Wherever a method is named below, the value is a machine-learned estimate of what it would give, not a calculation or measurement. Some random noise has been added.

For the HfSi/SiGe(110) heterointerface hosting substitutional P (remark: an idealized interface), we find the estimated r2SCAN interface segregation energy (referenced to the dopant inside the semiconductor, negative if the best interface site attracts it) to be about -1.14 eV.
For the 1NN complex of the In-on-Si substitution with the Sc_i defect in SiGe, we find the estimated HSE06 pair stabilization energy (energy saved by combining two neutral defects into a neutral complex) to be 1.9 eV.
The estimated HSE06 value of the neutral-pair binding energy for a single Pt atom replacing Si immediately neighbouring one F atom in place of a host Si atom in SiGe is 1.26 eV.
Within estimated HSE06, the defect-pair binding energy (all species neutral, positive for attraction) for a single Cl interstitial immediately neighbouring B at an interstitial site in InGaAs2 (P-4m2) comes to 1.2 eV.
With estimated HSE06, the defect-pair binding energy for the first-neighbour pair formed by a single Sn atom replacing Ge and Zn substituting for Ge in germanium (remark: all defects neutral) is 0.1 eV.
In estimated HSE06, the pairing energy (isolated neutral defects minus neutral pair, positive if bound) associated with a pair of adjacent defects in Si comprising Sn substituting for Si and Li at a site normally held by Si is about 1.1 eV.
Next is Pt(111) on rock salt-type MgO(110) with an amount of O equivalent to 0.62 ML trapped beneath the film (remark: not checked against measurements), where estimated r2SCAN puts the separation energy per unit area (after relaxation, impurity kept on the side that minimizes the energy) at 1.44 J/m2.
Estimated HSE06 neutral-pair binding energy for a pair of adjacent defects in zinc-blende ZnSe comprising Na at an interstitial site and interstitial Ta: about 0.2 eV.
When the Zn_i defect placed at the GdSi (FeB type)-on-Ge(001) interface (remark: an idealized interface) is treated with estimated r2SCAN, the minimum segregation energy (interface minus semiconductor interior, at the most favourable site) is -3.0 eV.
In estimated HSE06, the total binding energy (fully separated minus clustered, neutral charge states throughout) associated with a vacant site bordered by one Mg and three B in substitutional positions in Si is about 3.50 eV.
Question: For the W(110)-on-rhombohedral perovskite-type LaAlO3(10-14) interface carrying 7.4 atoms/nm² of H (remark: not checked against measurements), what is the relaxed work of separation (cost per unit area of detaching the film, with the impurity on the more favourable face) in estimated r2SCAN? Answer: about 0.82 J/m2.
The entry for interstitial C trapped by a vacancy with four Te on neighbouring lattice sites in Si (Fd-3m) records the estimated HSE06 interstitial binding energy (relative to the existing neutral cluster and a distant neutral interstitial, positive if bound) as about 0.92 eV.
Property: complex binding energy (sum of the two neutral formation energies minus that of the neutral pair); system: Sn substituting for Si in the first coordination shell of a single In atom replacing Si in SiGe, ordered as zinc blende (the real alloy is random); estimated HSE06 value: 0.55 eV.
For an extra B atom between lattice sites in the interfacial region of Li/Si(111) (remark: an idealized interface), the estimated r2SCAN bulk-to-interface transfer energy (dopant energy at the best interface site minus that in the semiconductor) is -3.5 eV.
